Machine-learning estimates, not calculations

HfO$_{2}$ in Pca2$_{1}$, no. 29, Zr–Mn defect pair (Zr$_{\mathrm{Hf}}$–Mn$_{\mathrm{i}}$) by ML-estimated HSE06 hybrid DFT → pairing energy (Fermi level at the conduction band minimum, positive means attraction) -0.05 eV
4H-SiC, As–Mg defect pair (As$_{\mathrm{Si}}$–Mg$_{\mathrm{Si}}$) by ML-predicted HSE06 hybrid DFT → pairing energy (As$_{\mathrm{Si}}^{1+}$ + Mg$_{\mathrm{Si}}^{2-}$ -> (As$_{\mathrm{Si}}$–Mg$_{\mathrm{Si}}$)$^{1-}$, positive means attraction) 0.9 eV